Surrogate-model predictions

With surrogate r²SCAN+rVV10, we obtain for NbN(101̄0) [P6̄m2] with a Mo₂N(001) [I4₁/amd] overlayer a W_sep of 4.1 J/m2.

Calculations on ZnAs₂(100) [P2₁/c] with a NiSi₂(110) [Fm3̄m] overlayer with surrogate r²SCAN+rVV10 (remark: this method failed a lab check: work of separation) yield a W_sep of 0.9 J/m2.

With surrogate r²SCAN+rVV10, we obtain for CrB₄(001) [Pnnm] with a LiPd(0001) [P6̄m2] overlayer a W_sep of 3.4 J/m2.

Calculations on SrF₂(110) covered by In(101) with surrogate r²SCAN+rVV10 (remark: this method failed a lab check: a work of adhesion's change between two substrates) yield a W_sep of 0.3 J/m2.